Estimates for ideal, clean interfaces

At the ML-predicted r2SCAN+rVV10 level, LaPb3(100) on Mo2C(111) shows an interface separation energy of 2.45 J/m².

According to ML-predicted r2SCAN+rVV10, hexagonal BN(0001) on InS(010) has an interface separation energy of 0.23 J/m².